Output of a DFT surrogate (not first-principles results).

When bilayer AgTe is calculated with ML-r²SCAN+rVV10 (remark: this method failed a lab check), the interfacial work of separation is 0.366 J/m2.
We ran ML-r²SCAN on the (010) surface of CuGa₂O₃(OH) (#31) (from the bulk band edges) and found that its ionization energy is 4.31 eV.
When Li₆Fe₉O₄F₁₆ (#157) is calculated with ML-r²SCAN+U, the hole mass is 28.2 m₀.
When a face-centered cubic Al (110)/low-temperature CrI₃ (0001) stack is calculated with ML-r²SCAN+rVV10 with HSE06 band edges (remark: this method failed a lab check), the Ec − EF at the interface is 0.49 eV.
When the (001) surface of Cu3Re2Al (P4/mmm) is calculated with ML-RPBE, the RPBE adsorption energy of OH is -0.83 eV.
We ran ML-r²SCAN and HSE06 on La₂MnSiS₆ (#14) and found that its static dielectric constant is 17.6.
When amorphous Nb₀.₅₆Y₀.₄₄Ox is calculated with ML-r²SCAN+rVV10 (remark: a learned potential made the glass), the per-atom formation energy is -3.31 eV/atom.
When an orthorhombic GeS (100)/cubic BeSe (110) stack is calculated with ML-r²SCAN+rVV10 (remark: this method failed a lab check), the separation work is 0.25 J/m2.
We ran ML-r²SCAN on the (112) TaCoNiZn surface (#119) and found that its E_ads(O) from r2SCAN is -1.80 eV.
We ran ML-r²SCAN on KY₅Te₄ (#87) and found that its shear modulus is 24.2 GPa.
We ran ML-r²SCAN on Sc₂HfZr₄ (#152) and found that its shear modulus is 41.6 GPa.
We ran ML-r²SCAN on the (100) Y₂BeC₂ surface (#53) and found that its vacuum work function is 3.07 eV.
We ran ML-HSE06 + SOC on the junction between SiGe (Ge fraction 0.09375) and ZnS₀.₁₂₅Se₀.₆₂₅Te₀.₂₅ on Ge(110) (remark: this method failed a lab check) and found that its electron barrier from Si₀.₉₀₆₂₅Ge₀.₀₉₃₇₅ into ZnS₀.₁₂₅Se₀.₆₂₅Te₀.₂₅ is 0.39 eV.
When amorphous Bi84Ca16 oxide is calculated with ML-r²SCAN+rVV10 (remark: a learned potential made the glass), the per-atom formation energy is -1.50 eV/atom.
We ran ML-r²SCAN+rVV10 with HSE06 band edges on a cubic CsF (110)/orthorhombic MoO₃ (100) stack and found that its hole barrier from CsF into MoO₃ is 1.75 eV.
When amorphous Mg74Ca26 oxide is calculated with ML-r²SCAN (remark: a learned potential made the glass), the low-frequency dielectric constant is 11.1.